Estimates, from a fitted model

# ML-estimated indentation hardness [HV]; ML-estimated Young modulus [GPa]; ML-estimated Debye temperature [K]; ML-estimated enthalpy of formation ΔH_f [eV atom⁻¹]
Fm-3m VC0.94N0.06: 3044 447 910 -0.55
PtAs: 444 97 200 -0.43
Al3Y0.2Zr0.8: 525 180 530 -0.50
Ga4CoZnCuTi: 522 163 370 -0.36
Pbam ZrFeB4: 2221 435 820 -0.69
Cr0.12B1.88O3: 1083 118 670 -2.63
Ta1.11Ti1.89Al0.81C2: 617 326 580 -0.81
MoRuS2Se2: 448 93 280 -0.63
C2/c HfC2: 1865 308 510 -0.49
Rb4ZnBiSe7: 125 26.2 150 -0.92
P6/mmm Ta(FeSi)6: 1350 322 600 -0.41
Ag4BiAs3Se7: 82 47.8 190 -0.17
AlRe6O8: 1422 217 380 -1.40
As2Os5: 922 296 320 0.08
Al0.9Sn0.1PdCrFeTm: 622 139 300 -0.45
DyO12: 209 29.8 250 -0.54
Fm-3m MnAlPdPt: 353 124 260 -0.74
FeAlNi: 440 169 430 -0.38
Pm-3n Ti3P: 1118 199 400 -0.88
HfNbTiMgZr: 393 109 260 -0.06
Ca0.7La0.3B6: 3087 293 890 -0.44
HgBa2Se3: 136 49.5 180 -1.63
SrNdAgS3: 231 77 260 -1.84
GaFe2B2: 891 250 590 -0.28